Values estimated by a neural network for materials that may not exist:

compound; space group; functional; elastic tensor component C13 [GPa]
Ta4CoC2; Cmcm; ML-r²SCAN; 177
Zr23Ge6As13; P-6m2, no. 187; ML-r²SCAN; 74
Y2IrPd3Ni2; P3m1; ML-r²SCAN; 97
BaN2Ir; R-3m, no. 166; ML-r²SCAN; 69
Ta3FeB4W3C2; Imm2, no. 44; ML-r²SCAN; 186
NbNi3Sb6Pd3Pt12; P1, no. 1; ML-r²SCAN; 141
Cu2HgCl8; P21/c; ML-r²SCAN; 12
HfZnIn3Co6S3; P4/mbm; ML-r²SCAN; 74
titanium niobium carbide Ti2NbC2; C2/c, no. 15; ML-r²SCAN; 121
intermetallic V4Mo3Co; P4/mmm, no. 123; ML-r²SCAN; 139
Zr4C2TeSe; P-6m2, no. 187; ML-r²SCAN; 89
intermetallic Zr2Ru; I4/mmm, no. 139; ML-r²SCAN; 90
SrHf4P6O24; R-3, no. 148; ML-r²SCAN; 49
Ga3RbP6O20; C2221, no. 20; ML-r²SCAN; 38
LaAlFe2O6; R-3, no. 148; ML-r²SCAN; 101
titanium oxide Ti10O13; C2/m, no. 12; ML-r2SCAN+U; 128
Sr3Mn12Al2Ag; Pmmm; ML-r²SCAN; 27
intermetallic Ti3Co3In2; R3m, no. 160; ML-r²SCAN; 76
cadmium zirconium titanium oxide Cd2ZrTiO6; P4mm, no. 99; ML-r²SCAN; 115
lithium calcium rhodium hydride LiCa2RhH5; P4/mmm, no. 123; ML-r²SCAN; 30
intermetallic La2Al8Pd2Au3; I4/mmm, no. 139; ML-r²SCAN; 78
intermetallic IrPdZnAl; P4mm, no. 99; ML-r²SCAN; 165
intermetallic La2Pt2Au; P4/mbm, no. 127; ML-r²SCAN; 78
strontium gold fluoride SrAu2F8; P4/mcc, no. 124; ML-r²SCAN; 21
Rh4ZnSc2YSr2; P-4m2, no. 115; ML-r²SCAN; 62
Si2Sn3O10; Cmm2, no. 35; ML-r²SCAN; 146
La5IrS4; I4/mmm; ML-r²SCAN; 41
yttrium platinum boride Y3Pt7B2; R-3m, no. 166; ML-r²SCAN; 118
Co3LiSb8; P2/m; ML-r²SCAN; 41
Hf2Ta; I4/mmm; ML-r²SCAN; 97
radium tin oxide RaSnO3; P21/c, no. 14; ML-r²SCAN; 59
copper vanadium indium carbide CuV3In2C2; P3m1, no. 156; ML-r²SCAN; 91